Estimates, from a fitted model

Columns: ML-estimated E_g [eV]; ML-estimated Debye temperature [K]; ML-estimated energy of formation [eV/atom]; ML-estimated bulk modulus [GPa]
O30Rb4S6Te4Zr | 4.07 263 -1.75 26
BaBi6As4O20 | 3.19 285 -1.58 74
K0.08Tl0.92HgAsS3 | 2.12 142 -0.30 24
Cu2Si0.78Sn0.22S3 (No. 9) | 1.90 332 -0.54 80
HgRb2S2 (No. 55) | 3.10 142 -0.98 19
BiGaS3 | 1.83 217 -0.60 36
Ca2O8W3 | 1.07 419 -2.52 140
KGdSe2 | 3.10 226 -1.98 38
Yb3.92Rb4Cu9Fe0.08S12 | 1.64 228 -1.18 48
Al4Ge3 | 0.79 376 -0.08 72
BiHS | 1.09 165 -0.12 28
Ge0.76Pb0.24S | 1.39 222 -0.41 37
Ag1.8Rb0.2VHO4 | 2.34 231 -1.39 58
In0.9Fe0.1O2 | 2.71 406 -1.63 180
ZnGaPS | 2.65 382 -0.76 80
In2Mg2S2Se3 (No. 164) | 2.32 222 -1.11 39
K1.8Rb0.2CO3 (No. 15) | 5.77 308 -1.98 32
YAg0.95Na0.05HfS4 | 1.97 238 -1.66 71
ClCsO4SZn | 6.42 229 -1.86 23
AgAl0.9Ga0.1O2 | 3.16 452 -2.15 170
Cs2AgBiBr5.8I0.2 | 2.17 135 -1.25 23
BiInLa4Te9 | 0.54 188 -1.29 43
GdRbTe3Zn | 2.04 153 -1.24 22
CsCl0.95Br0.05 | 7.93 169 -2.31 18